Surrogate-model predictions

We ran estimated r²SCAN+rVV10 on Pnnm NiSb2(010) on I4/mmm TiAl3(112) and found that its interfacial work of separation is 1.72 J m⁻².
We ran estimated r²SCAN+rVV10 on RuAl(100) [Pm-3m] with a MoSi2(101) [I4/mmm] overlayer and found that its interfacial work of separation is 5.93 J m⁻².